| formula | space group | system | method | remark | result |
|---|---|---|---|---|---|
| Ca$_{2}$Zn$_{2}$In | No. 65 | - | ML-DFT (r2SCAN) | - | bulk modulus 42.8 GPa |
| a-SiO$_{2}$/a-HfO$_{2}$ (oxide layer: 50% In + 50% Ga) | - | - | ML-DFT (r2SCAN) | a learned potential made the glass; this method failed a lab check; the HfO2 is largely crystalline | threshold shift -0.038 V |
| BaCa4Te5 | I4/mmm | - | ML-r2SCAN+rVV10 | - | energy of formation -1.93 eV/atom |
| glassy Ge$_{26}$Si$_{3}$P$_{33}$Te$_{38}$ (at.%) | - | - | ML-r2SCAN+rVV10 | a learned potential made the glass | density 4.63 g/cm³ |
| VZn3 | I4/mmm | - | ML-DFT (r2SCAN) | - | mean linear thermal expansion at 300 K 14.6 ppm/K |
| Ta$_{6}$Mo$_{5}$Co | No. 71 | (051) facet | ML-DFT (r2SCAN) | - | work function 4.34 eV |
| interface of Sr$_{0.5}$Pb$_{0.5}$Sn$_{0.75}$Ti$_{0.25}$O$_{3}$ with SrZrO$_{3}$, pseudomorphic on K$_{0.5}$Ag$_{0.5}$TaO$_{3}$(001) | - | - | an ML model of a dielectric-dependent hybrid with spin–orbit coupling | this method failed a lab check | electron barrier from the first layer into the second 0.81 eV |
| HfO$_{2}$ with a LaHf overlayer | - | - | ML-DFT (r2SCAN) | a learned potential made the glass; this method failed a lab check | effective work function 3.30 eV |